Machine-learning estimates, not calculations

Task: estimate the ML-estimated HSE result for arsenic on the oxygen site next to interstitial hydrogen (As_{O}–H_{i}) in monoclinic hafnium oxide (P21/c).
Answer: pairing energy for (As_{O}-H_{i})^•• formed from As_{O}^• + H_{i}^• (energy released on pairing) 0.54 eV

Task: estimate the estimated r²SCAN result for migration of the titanium interstitial in ordered crystalline IGZO (P2/m) (2+ charge state).
Answer: migration barrier 1.09 eV

Task: estimate the surrogate r²SCAN result for migration of the hydrogen interstitial in bixbyite indium oxide (Ia-3) (1+ charge state).
Answer: migration barrier 0.97 eV

Q: What does ML-r²SCAN give for migration of the La_{Zn}–Vac_{Zn} pair in ZnO (zinc oxide) (1- charge state)?
A: The migration barrier is 1.6 eV.